Estimated by a model fitted to DFT

Q: What does ML-predicted HSE06 give for one N atom in place of a host Si atom paired with an interstitial H atom at nearest-neighbour distance in SiGe, ordered as zinc blende (the real alloy is random)?
A: The charge-conserving binding energy for N_Si(+1) + H_i(-1) → N_Si–H_i(0) is 1.86 eV.

Task: estimate the ML-predicted HSE06 result for a nearest-neighbor pair of a Co interstitial and a vacant P site in zinc-blende InP.
Answer: charge-conserving binding energy for v_P(+1) + Co_i(+1) → v_P–Co_i(+2) 0.42 eV

Task: estimate the ML-HSE06 result for Cl on C's site next to Sc on Si's site in 4H-SiC [P63mc].
Answer: fixed-charge binding energy (q = 0) 1.4 eV

Task: estimate the estimated HSE06 result for Zn occupying one Si site paired with a single Na interstitial at nearest-neighbour distance in Si2N2O [Cmc21].
Answer: charge-conserving binding energy for Zn_Si(-2) + Na_i(-1) → Zn_Si–Na_i(-3) -0.29 eV